Surrogate-model predictions

According to ML-predicted HSE06, a carbon atom occupying a zirconium site next to a Na_Hf substitution in HfZrO4 (space group Pc) (an ordered alloy) has an association energy for C_Zr(0) + Na_Hf(-1) → C_Zr–Na_Hf(-1) of 1.62 eV.
According to estimated HSE06, the In_Al-Re_Al complex in α-Al2O3 has a binding energy (positive if they attract) (In_Al(0) + Re_Al(+3) → In_Al–Re_Al(+3)) of 0 eV.